Surrogate-model predictions

At the estimated r2SCAN+rVV10 level, I4/mmm MoSi2(101) on P6/mmm YGa2(10-11) shows an interfacial work of separation of 2.36 J/m^2. At the estimated r2SCAN+rVV10 level, Pt (100)/TlBr (100) (remark: this method failed a lab check: work of separation) shows an interfacial work of separation of 0.98 J/m^2. According to estimated r2SCAN+rVV10, VIr3 (100)/SrPd5 (10-10) has an interfacial work of separation of 4.72 J/m^2. According to estimated r2SCAN+rVV10, Ta2C (01-11)/BaBr2 (001) (remark: this method failed a lab check: work of separation) has an interfacial work of separation of 0.71 J/m^2. According to estimated r2SCAN+rVV10, Pm-3m FeNi3(110) on Pnma Ca2SiO4(100) (remark: this method failed a lab check: work of separation) has an interfacial work of separation of 1.38 J/m^2. At the estimated r2SCAN+rVV10 level, Ru(0001) on TaSi2(10−11) (C40 structure) (remark: this method has passed no lab check, and failed one on pairs that react) shows an interfacial work of separation of 4.55 J/m^2. According to estimated r2SCAN+rVV10, Fm-3m Al(111) on I4/mcm Ni2B(110) has an interfacial work of separation of 4.26 J/m^2. At the estimated r2SCAN+rVV10 level, CaWO4 (001)/triclinic HfZrO4 (001) [baddeleyite (001)] shows an interfacial work of separation of 2.35 J/m^2. At the estimated r2SCAN+rVV10 level, SrHg (100)/Ir (110) shows an interfacial work of separation of 3.31 J/m^2. At the estimated r2SCAN+rVV10 level, Ti5Te4 (100)/ErNiSb (110) (remark: this method failed a lab check: work of separation) shows an interfacial work of separation of 1.05 J/m^2. According to estimated r2SCAN+rVV10, LaAsTe (101)/cubic CuI (100) has an interfacial work of separation of 0.56 J/m^2. According to estimated r2SCAN+rVV10, ScAl3 (100)/PdSb2 (100) has an interfacial work of separation of 1.7 J/m^2.